Surrogate-model predictions for possibly hypothetical materials (not first-principles results)

1. Mn-Zn-Sn-Pt compound Mn2Zn5Sn8Pt2 [Pmm2]: ML-r2SCAN K/G 2.29
2. PC8N3 [Pca21]: ML-r2SCAN K/G 1.54
3. Sr2PdCu3Si2 [P3m1]: ML-r2SCAN K/G 2.08
4. La4IrS2Se [P2/m]: ML-r²SCAN+rVV10 K/G 2.16
5. Mg3Te2 [C2/c]: ML-r2SCAN K/G 2.58
6. V4Cr2GaBiO16 [Fmm2]: ML-r²SCAN+U K/G 2.18
7. Zr-Ni-Al compound ZrNiAl5 [P4/mmm]: ML-r2SCAN K/G 1.56
8. magnesium molybdenum oxide Mg3Mo3O8 [R-3m]: ML-r²SCAN+U K/G 2.71
9. Al-W-Mn compound Al5WMn4 [P4/mmm]: ML-r2SCAN K/G 1.41
10. lutetium palladium carbide Lu2PdC3 [P4/nmm]: ML-r2SCAN K/G 1.85
11. Sr-Mg-Ga compound SrMg3Ga2 [C2/m]: ML-r2SCAN K/G 1.55
12. Ca-Pd-Zn compound Ca3PdZn3 [Imm2]: ML-r2SCAN K/G 2.47
13. copper magnesium fluoride Cu2MgF6 [Pnnm]: ML-r2SCAN K/G 2.05
14. CdPdO2 [Cmcm]: ML-r²SCAN+rVV10 K/G 3.90
15. Ba8OSe3S3 [R-3m]: ML-r²SCAN+rVV10 K/G 1.82
16. Hf-Pd-Au compound HfPd4Au [F-43m]: ML-r2SCAN K/G 2.65